Task: estimate the ML-r2SCAN+U result for monoclinic Cu21Zn14Mg2Ca3O40 (space group #5).
Answer: estimated least direct gap 1.22 eV

Q: What does ML-r2SCAN meta-GGA give for non-crystalline Fe0.76Zr0.12P0.12 (remark: a learned potential made the glass)?
A: The mean coordination is 12.4.

Q: What does ML-r2SCAN+rVV10 give for the Fe(110)/IrO2(101) interface?
A: The spacing is 1.38 Å.

Q: What does ML-r2SCAN meta-GGA give for orthorhombic Bi2Ag4S5 (space group #52)?
A: The formation energy with spin-orbit coupling is -0.19 eV/atom.